Estimated by a model fitted to DFT

## Pt(111)/C40-structured TaSi2(10−11) stack
estimated r²SCAN+rVV10 results
remark: this method has passed no lab check, and failed one on pairs that react
interface separation energy: 4.39 J m⁻²